ML-r2SCAN predicts that a (210) slab of RhCu2V5 [P42] has a surface energy γ of 2.53 J/m2. ML-HSE06 predicts that Si40H24N2Ca2O10 [P-1] has an estimated bandgap of 1.74 eV. ML-HSE06 gives the (331) surface of BaS [Fm-3m] (from the bulk band edges) an ionization energy of 4.90 eV. ML-r2SCAN+rVV10 gives the (100) surface of CsEuAsO3 [P21/c] an ionization energy of 1.34 eV. ML-r2SCAN gives a neutral vacant Cu site in YSc2Cu3 [P4/mmm] (Cu-rich chemical potentials) a defect formation enthalpy ΔH_f of 0.97 eV. ML-r2SCAN+rVV10 with HSE06 band edges predicts that C2/m HgCdO2(100) on P63mc GaN(10-10) has a valence-band offset (HgCdO2 minus GaN) of -0.28 eV. ML-r2SCAN with HSE06 band edges gives Mn on Cu's site in Cu2GaAlSe2S2 [C2] (in the growth that favours it most) (remark: further charges may be stable) a formation energy with the Fermi level at midgap of 0.39 eV. ML-r2SCAN+U gives Fe4Ni3AgOF19 [Pnnm] a hole effective mass m_p* of 7.7 mₑ.